{"compound": "KAlSi", "space_group": "P4/nmm", "system": "(112) surface", "method": "ML-r²SCAN", "work function φ [eV]": 2.7}
{"compound": "V5Ag6As3Se13", "space_group": "Immm", "system": "(114) surface", "method": "ML-r²SCAN", "work function φ [eV]": 5.1}
{"compound": "rhombohedral Th2GeSb(10-14) slab", "space_group": "R-3m", "method": "ML-r²SCAN", "work function φ [eV]": 3.5}
{"compound": "rhombohedral ORh4Pt2(01-111) slab", "space_group": "R-3m", "method": "ML-GGA-PBEsol", "work function φ [eV]": 5.3}
{"compound": "orthorhombic Mo2WNbB4(001) slab", "space_group": "Amm2", "method": "ML-r²SCAN", "work function φ [eV]": 4.2}
{"compound": "tetragonal PdLa5Se4(001) slab", "space_group": "I4/m", "method": "ML-r2SCAN+rVV10", "work function φ [eV]": 2.7}
{"compound": "tetragonal Cr3Ge2(221) slab", "space_group": "P4/mbm", "method": "ML-GGA-PBEsol", "work function φ [eV]": 4.6}
{"compound": "Pd3Au4Zn", "space_group": "C2/m", "system": "(010) surface", "method": "ML-r²SCAN", "work function φ [eV]": 5.0}